# Machine-learning estimates (not simulated directly)

Compound	Method	Remark	Work of interfacial separation [J/m^2]
Re(10-10) on an AgCl(110) substrate	ML-r²SCAN+rVV10	this method failed a lab check	1.99